Approximate values: calculated results with some random noise added.

For orthorhombic LaInO3(110) on top of orthorhombic CaNb2O4(010), we find the approximate r2SCAN+rVV10 with HSE06 band edges ΔE_c (LaInO3 relative to CaNb2O4) to be -0.38 eV.
The approximate HSE06 + SOC result for the ΔE_c (Zn0.75Mg0.25S0.375Se0.5625Te0.0625 relative to Hg0.625Zn0.375S) of Hg0.625Zn0.375S/Zn0.75Mg0.25S0.375Se0.5625Te0.0625 on GaAs(001) is about 1.44 eV.
When Ge on Si's site next to interstitial F in 4H-SiC (P63mc) is treated with approximate HSE06, the E_b (neutral defects, positive if bound) is about -0.3 eV.
We report the approximate r²SCAN migration energy barrier E_m parallel to the (0 0 1) plane for migration of the Fe interstitial in wurtzite GaN (q = +1, unpaired electrons: 3) as about 0.86 eV.
For the junction between β-Al0.5Ga1.5O3 and β-Al1.25In0.5Ga0.25O3, coherently strained to (001)-oriented β-Al0.75Ga1.25O3, the approximate dielectric-dependent hybrid + SOC ΔE_c (β-Al1.25In0.5Ga0.25O3 relative to β-Al0.5Ga1.5O3) is about 0.04 eV.
